Estimates, from a fitted model

Columns: ML-estimated modulus of compression [gigapascals]; ML-estimated highest phonon frequency [cm⁻¹]
CoEuO$_{3}$, 180 630
Zn$_{0.28}$Cu$_{0.72}$CrFeO$_{4}$, 160 691
Eu1.96La0.04Ir2O7, 200 666
GaI$_{9}$Ru$_{2}$, 14 267
Li2Ta4Fe4O15, 140 847
CaNi$_{0.99}$Ce$_{0.01}$, 47 250
Pr$_{0.97}$Zr$_{0.03}$B$_{5.87}$, 170 1221
In$_{0.539}$Nb$_{3}$Te$_{3.92}$S$_{0.08}$, 74 304
EuPd$_{3}$B$_{0.2944}$Si$_{0.0256}$, 130 304
Be$_{12}$As, 110 813
HfIr2, 270 227
Ta$_{0.77}$W$_{0.23}$, 220 182
CaGeO$_{6}$H$_{6}$ (P4$_{2}$/n), 50 3012
H$_{5}$O$_{7}$, 11 3118
Cr2Fe6Cu3H2O16, 150 1234
Mg$_{0.6}$Pd$_{0.4}$Cr$_{2}$O$_{4}$, 180 694
BaB12, 180 1151
NiH2, 140 1176
HO$_{2}$Zn, 54 3074
Cu$_{2}$YSb$_{2}$Se$_{2}$O$_{3}$, 57 537
LuO, 170 375
Zr$_{2}$SnCr$_{0.2}$Bi$_{0.8}$ (Cmcm), 100 246
La$_{0.75}$Er$_{0.25}$, 32 123
Tm2Ru2S7, 110 404